| Compound | Functional | Shortest distance across [Å] |
|---|---|---|
| rhombohedral Sr2NBr(10-14)/monoclinic ZrS3(001) stack | ML-r²SCAN+rVV10 | 3.1 |
| P6/mmm SrPd5(10-10) on P42/mnm TiO2(101) | ML-r²SCAN+rVV10 | 2.1 |
| orthorhombic Cu2SnTe3(010)/zircon-type NbBO4(110) stack | ML-r²SCAN+rVV10 | 2.1 |
| fcc Pb(100)/CsCl-type HoHg(110) stack | ML-r²SCAN+rVV10 | 3.1 |
| tetragonal Sr2ZnN2(110)/cubic BaSnO3(110) stack, fit 2 | ML-r²SCAN+rVV10 | 2.3 |
| A15 Nb3Te(100)/rock-salt LiF(100) stack | ML-r²SCAN+rVV10 | 2.4 |
| P-3m1 MgBe2N2(0001) on P63/mmc MoTe2(0001) | ML-r²SCAN+rVV10 | 3.2 |
| hexagonal Pt2B(0001)/fcc Au(111) stack, fit 2 | ML-r²SCAN+rVV10 | 2.7 |
| cubic CeO2(111)/monoclinic PbTi3O7(001) stack | ML-r²SCAN+rVV10 | 1.9 |
| fcc Al(110)/monoclinic As2Se3(010) stack | ML-r²SCAN+rVV10 | 2.5 |
| rhombohedral Bi3Se4(0001)/orthorhombic Sr2Si(001) stack | ML-r²SCAN+rVV10 | 2.6 |
| α-Ti3SiC2(0001)/cubic Mg2Ge(111) stack | ML-r²SCAN+rVV10 | 2.7 |